Estimates, from a fitted model

# ML-estimated optical dielectric constant; ML-estimated volume modulus [GPa]; ML-estimated thermal conductivity λ [W/(m K)]; ML-estimated enthalpy of formation from the elements [eV/atom]; ML-estimated atomic volume [Å³]
LiNbSiO5 | 3.7, 93, 3.26, -2.9, 11.57
In2CoTe4 | 10, 30.6, 1.73, -0.33, 31.5
Ag5TbMo4O16 | 4.6, 74, 0.99, -1.7, 13.86
Co0.25Ti0.7Zr0.3S2 | 15, 70, 1.29, -1.5, 18.11
Ag3Nd4.92La0.08O9 | 4.8, 106, 1.99, -2.7, 16.56
Cs2AgSb3Se6 | 8, 20.5, 0.408, -0.59, 32.4
OsSe5S3 | 9, 17.5, 2.25, -0.12, 24.3
Zn0.03Fe0.97Cr2O4 (Fd-3m, no. 227) | 5.0, 189, 6.4, -2.1, 10.50